Machine-learning estimates for real and hypothetical materials.

| compound | space group | method | atomisation energy per atom [eV/atom] |
|---|---|---|---|
| TiMoC₂ | P2₁/c | ML-DFT (r2SCAN) | 6.97 |